Estimated by a model fitted to DFT

Q: What does ML-predicted r2SCAN+rVV10 give for cubic RbHgF3 (100) on HfO2 (001) (Pbca)?
A: The interfacial work of separation is 1.84 J/m^2.

Task: estimate the ML-predicted r2SCAN+rVV10 result for Fm-3m Rh2P(110) on I4/mmm La2BiO2(101).
Answer: interfacial work of separation 1.82 J/m^2

Task: estimate the ML-predicted r2SCAN+rVV10 result for I4/m Nb4N5(100) on Cmcm ScGe(111).
Answer: interfacial work of separation 1.94 J/m^2

Q: What does ML-predicted r2SCAN+rVV10 give for tetragonal Sn (110) on cubic GaSb (110) (remark: this method failed a lab check: work of separation)?
A: The interfacial work of separation is 0.95 J/m^2.

Task: estimate the ML-predicted r2SCAN+rVV10 result for trigonal Ni2In3 (10-10) on cubic NbRh3 (100).
Answer: interfacial work of separation 3.78 J/m^2

Q: What does ML-predicted r2SCAN+rVV10 give for tetragonal AgInS2 (110) on tetragonal CuInSe2 (110)?
A: The interfacial work of separation is 1.08 J/m^2.

Q: What does ML-predicted r2SCAN+rVV10 give for hexagonal LiNbO2 (0001) on orthorhombic ScAlN2 (100) [wurtzite (11-20)]?
A: The interfacial work of separation is 1.61 J/m^2.

Q: What does ML-predicted r2SCAN+rVV10 give for orthorhombic Ag3Sn (021) on hexagonal Pt2Ge (11-21)?
A: The interfacial work of separation is 2.11 J/m^2.

Task: estimate the ML-predicted r2SCAN+rVV10 result for Pm-3m FeRh(111) on P4/nmm Ba2OTe(001) (remark: this method failed a lab check: work of separation).
Answer: interfacial work of separation 1.14 J/m^2

Task: estimate the ML-predicted r2SCAN+rVV10 result for orthorhombic PtGe (001) on orthorhombic NiB (010).
Answer: interfacial work of separation 2.25 J/m^2

Task: estimate the ML-predicted r2SCAN+rVV10 result for monoclinic ZrO2 (11-1) on cubic Rb2O (100).
Answer: interfacial work of separation 0.4 J/m^2

Task: estimate the ML-predicted r2SCAN+rVV10 result for orthorhombic Y3Ge5 (001) on cubic Cr (100).
Answer: interfacial work of separation 3.16 J/m^2